As3InS6 (Cmc21, no. 36); ML-r2SCAN+rVV10; volumetric mass density: 3.64 g cm⁻³
MgTaO (Ccce, no. 68); ML-r2SCAN meta-GGA; volumetric mass density: 9.3 g cm⁻³
Li4Ti4Ni5Ge5 (Cm, no. 8); ML-r2SCAN+rVV10; volumetric mass density: 6.13 g cm⁻³
Ga2LaIr (Cmcm, no. 63); ML-r2SCAN+rVV10; volumetric mass density: 9.8 g cm⁻³
Pd12PtSn3 (P4/mmm, no. 123); ML-r2SCAN meta-GGA; volumetric mass density: 12.1 g cm⁻³
CuH12In5 (C2/m, no. 12); ML-r2SCAN meta-GGA; volumetric mass density: 4.32 g cm⁻³
MgGa12Al6 (R-3, no. 148); ML-r2SCAN meta-GGA; volumetric mass density: 4.94 g cm⁻³
Ti5Ga2Te2 (Cmce, no. 64); ML-r2SCAN meta-GGA; volumetric mass density: 6.38 g cm⁻³
SrCa2(TaO4)2 (R-3, no. 148); ML-HSE06 hybrid DFT; volumetric mass density: 6.00 g cm⁻³
InGa3S6 (P-1); ML-r2SCAN+rVV10; volumetric mass density: 3.86 g cm⁻³
Ca2BeO3 (C2/c, no. 15); ML-r2SCAN+rVV10; volumetric mass density: 3.26 g cm⁻³
Ca2GaSi (Amm2, no. 38); ML-r2SCAN meta-GGA; volumetric mass density: 2.94 g cm⁻³